Compound  Symmetry  System  Method  Remark  Result
monoclinic Mn4Ti3O14  Cc  -  ML-r²SCAN+U+rVV10  -  predicted energy band gap 1.8 eV
orthorhombic Al2Ba2O5  Ima2  -  ML-DFT-r2SCAN  -  ε(0) 16
monoclinic IrAlLa2O6  P21/c  -  ML-DFT-r2SCAN  -  effective mass of a hole (m*h) 2.5 mₑ
crystalline NbHfN2 on top of amorphous Al2O3  -  -  ML-DFT-r2SCAN  a learned potential made the glass  unrelaxed Wad 0.9 J m⁻²
amorphous Sn0.8Ti0.2O2/GaN  -  -  ML-r²SCAN with hybrid band edges  a learned potential made the glass; this method failed a lab check  conduction band discontinuity (barrier for electrons) -0.6 eV
orthorhombic SnTi2Ho2C(001)  Immm  -  ML-RPBE  -  DFT-RPBE adsorption energy E_ads of H -0.7 eV
monoclinic C12H22IPSi  P21  -  ML-r²SCAN, quasi-harmonic to first order  -  r2SCAN-calculated average linear thermal expansivity at T = 300 K 27 10⁻⁶/K
tetragonal ordered BeSn0.5Si0.5N2  I-4  -  ML-DFT-r2SCAN  -  effective mass of a hole (m*h) 1.1 mₑ
monoclinic MnCu2GeSe4(010)  Pc  -  ML-r²SCAN+rVV10  -  ionization energy 5.3 eV
ErH2 on ZnO(000-1)  -  -  ML-DFT-r2SCAN  -  γ_int -5.4 J m⁻²
monoclinic OsCa2NaO6  P21  -  ML-r²SCAN, quasi-harmonic to first order  -  r2SCAN-calculated average linear thermal expansivity at T = 300 K 12 10⁻⁶/K
In2O3 (110) (bixbyite structure) with a Pb (111) overlayer  -  -  ML-r²SCAN+rVV10 with HSE06 band edges  -  barrier height ΦBn -0.2 eV
amorphous Hf76Se24 oxynitride with 27% N  -  -  ML-r²SCAN+rVV10  a learned potential made the glass  density ρ 8.5 g/cm3
Ga2AsP  R3m  Ge on P's site, in the growth that favours it most  ML-r²SCAN with HSE06 band edges  further charges may be stable  formation energy with the Fermi level at midgap 0.0 eV
monoclinic Bi6In2Mn2TeS16  C2/c  In(S) defect  ML-r²SCAN with HSE06 band edges  further charges may be stable  acceptor ionization energy (-/0) 1.0 eV
crystalline Hf3TiN4 on top of amorphous HfSiO4, with 4.5 O/nm² at the interface  -  -  ML-DFT-r2SCAN  a learned potential made the glass; this method failed a lab check  gate electrode EWF 4.4 eV